orthorhombic Si2N2O (110) grown on cubic C (110) was studied in ML-r²SCAN+rVV10 (remark: this method failed a lab check), where its ideal work of separation (W_sep) equals 2.24 J/m^2. Within ML-r²SCAN+rVV10, tetragonal Cs2HgO2 (110) grown on cubic BaSnO3 (100), fit 3 (remark: this method failed a lab check) is found to have an ideal work of separation (W_sep) of 1.20 J/m^2. Within ML-r²SCAN+rVV10, hexagonal LaSeF (10-12) grown on monoclinic ScTaO4 (110), fit 2 (remark: this method failed a lab check) is found to have an ideal work of separation (W_sep) of 1.15 J/m^2. SiC (111)B [F-43m] grown on trigonal ZrS2 (0001) was studied in ML-r²SCAN+rVV10 (remark: this method failed a lab check), where its ideal work of separation (W_sep) equals 0.82 J/m^2. Within ML-r²SCAN+rVV10, trigonal Sb2Te (0001) grown on trigonal InSiTe3 (0001) (remark: this method failed a lab check) is found to have an ideal work of separation (W_sep) of 0.29 J/m^2. C2/m HgCdO2(100) on I-42d CuGaS2(101) was studied in ML-r²SCAN+rVV10 (remark: this method failed a lab check), where its ideal work of separation (W_sep) equals 0.81 J/m^2. cubic RuAl (110) grown on orthorhombic LaOS (110) was studied in ML-r²SCAN+rVV10 (remark: this method failed a lab check), where its ideal work of separation (W_sep) equals 1.52 J/m^2. Within ML-r²SCAN+rVV10, face-centered cubic Au (111) grown on cubic Ir (111) (remark: this method failed a lab check) is found to have an ideal work of separation (W_sep) of 3.24 J/m^2. tetragonal MoO2 (101) grown on trigonal SiS2 (10-10) was studied in ML-r²SCAN+rVV10 (remark: this method failed a lab check), where its ideal work of separation (W_sep) equals 1.21 J/m^2. Within ML-r²SCAN+rVV10, cubic ZnTe (110) grown on low-pressure Mg3BN3 (10-10) (remark: this method failed a lab check) is found to have an ideal work of separation (W_sep) of 0.66 J/m^2. monoclinic Zn3Mo2O9 (101) grown on CsCl-type YbPd (111) was studied in ML-r²SCAN+rVV10 (remark: this method failed a lab check), where its ideal work of separation (W_sep) equals 2.01 J/m^2. Within ML-r²SCAN+rVV10, L12 NbRh3 (100) grown on monoclinic BiSe2 (100) (remark: this method failed a lab check) is found to have an ideal work of separation (W_sep) of 3.25 J/m^2. hexagonal WC (10-11) grown on cubic SrF2 (111) was studied in ML-r²SCAN+rVV10 (remark: this method failed a lab check), where its ideal work of separation (W_sep) equals 0.93 J/m^2. R-3m B6O(01-12) on P63mc ZnO(10-10) was studied in ML-r²SCAN+rVV10 (remark: this method failed a lab check), where its ideal work of separation (W_sep) equals 2.87 J/m^2. Within ML-r²SCAN+rVV10, rhombohedral NaNO3 (10-11) grown on rhombohedral NaBiO3 (0001) (remark: this method failed a lab check) is found to have an ideal work of separation (W_sep) of 0.35 J/m^2. Within ML-r²SCAN+rVV10, rhombohedral KErTe2 (11-20) grown on tetragonal InGaP2 (100) [zincblende (110)] (remark: this method failed a lab check) is found to have an ideal work of separation (W_sep) of 0.59 J/m^2. Within ML-r²SCAN+rVV10, tetragonal TiAlN2 (001) [rock salt (100)] grown on orthorhombic Ca2SnO4 (010) (remark: this method failed a lab check) is found to have an ideal work of separation (W_sep) of 2.79 J/m^2. Within ML-r²SCAN+rVV10, trigonal IrGe4 (0001) grown on rhombohedral CuGaO2 (01-12) (remark: this method failed a lab check) is found to have an ideal work of separation (W_sep) of 1.14 J/m^2. Within ML-r²SCAN+rVV10, cubic PtSn2 (111) grown on TiO2 (101) [P42/mnm] (remark: this method failed a lab check) is found to have an ideal work of separation (W_sep) of 0.58 J/m^2. Within ML-r²SCAN+rVV10, trigonal Ta2C (01-11) grown on monoclinic ScAl3N4 (010) [wurtzite (11-20)] (remark: this method failed a lab check) is found to have an ideal work of separation (W_sep) of 2.28 J/m^2. orthorhombic PtO2 (110) grown on cubic HgF2 (110) was studied in ML-r²SCAN+rVV10 (remark: this method failed a lab check), where its ideal work of separation (W_sep) equals 1.68 J/m^2. Within ML-r²SCAN+rVV10, trigonal BaMg2Bi2 (10-11) grown on chalcopyrite AgGaTe2 (101) (remark: this method failed a lab check) is found to have an ideal work of separation (W_sep) of 0.52 J/m^2. orthorhombic WP2 (111) grown on cubic HfO2 (111), fit 2 was studied in ML-r²SCAN+rVV10 (remark: this method failed a lab check), where its ideal work of separation (W_sep) equals 1.06 J/m^2. fcc Ni (100) grown on α-GaF3 (11-20) was studied in ML-r²SCAN+rVV10 (remark: this method failed a lab check), where its ideal work of separation (W_sep) equals 1.15 J/m^2.